Task: estimate the ML-hybrid DFT (HSE06) result for triclinic B9 Rb4 Se9 (110) in P-1 (from the bulk band edges).
Answer: ionization energy 5.0 eV

Task: estimate the ML-DFT (r2SCAN) result for Y4N2Te3 in P21212.
Answer: static permittivity 17

Task: estimate the ML-DFT (r2SCAN) result for W12.7Hf10.9Y4.5Al2.1O69.8 glass (remark: a learned potential made the glass).
Answer: static dielectric constant 13

Q: What does ML-rev-vdW-DF2 give for tetragonal Au3 F22 Nb1 Sn2 in I41/amd?
A: The energy of formation is -2.0 eV/atom.

Task: estimate the ML-DD-RSH-CAM result for a cerium atom occupying a scandium lattice site in orthorhombic O6 Sb1 Sc1 Ti1 in P21212 (remark: further charges may be stable).
Answer: transition level above valence band (+1/0) 3.2 eV

Task: estimate the ML-DFT (r2SCAN) result for In16.3Hf9.5Mg7.9Ga6O60.3 glass (remark: a learned potential made the glass).
Answer: static dielectric constant 15

Task: estimate the ML-DFT (r2SCAN) result for rhombohedral Ba3 O6 Sb1 in R-3.
Answer: shear modulus 20 GPa

Task: estimate the ML-DFT (r2SCAN) result for the interface between Co3V and a-HfO2, with 4.5 O/nm² at the interface (remark: a learned potential made the glass).
Answer: unrelaxed work of separation 3.1 J/m²

Q: What does ML-r²SCAN+rVV10 give for tetragonal TeO2 (110) covered by cubic KZnF3 (100), lattice match 2 (remark: this method failed a lab check)?
A: The work of separation is 0.8 J/m².

Q: What does ML-DFT (r2SCAN) give for amorphous Si62Mg38 oxynitride with 19% N (remark: a learned potential made the glass)?
A: The static dielectric constant is 7.2.

Q: What does ML-r²SCAN+rVV10 give for triclinic H10 K3 Os2 Po6 Y2 Zn6 in P-1 (remark: without LO-TO splitting)?
A: The top optical phonon is 2101 cm-1.

Task: estimate the ML-r²SCAN+rVV10 result for hexagonal Bi1 Li6 Tl2 in P-62m.
Answer: mean linear thermal expansion at 300 K 29 ppm/K

Q: What does ML-HSE06+SOC give for Si0.25Ge0.75/Si0.21875Ge0.78125 on Ge0.96875Sn0.03125(001) (remark: this method failed a lab check)?
A: The hole barrier from the first layer into the second is 0.0 eV.

Task: estimate the ML-RPBE result for rhombohedral Er2 Ge1 S1 (0001) in R-3m.
Answer: adsorption energy of H by RPBE -0.5 eV

Task: estimate the ML model of a learned potential result for amorphous Y60Ge33La7 oxide.
Answer: density 4.8 g/cm³

Task: estimate the ML-r²SCAN+rVV10 with HSE06 band edges result for Fm-3m RbF(100) on I-42m Cu2ZnGeSe4(001).
Answer: valence offset (film less substrate) -4.0 eV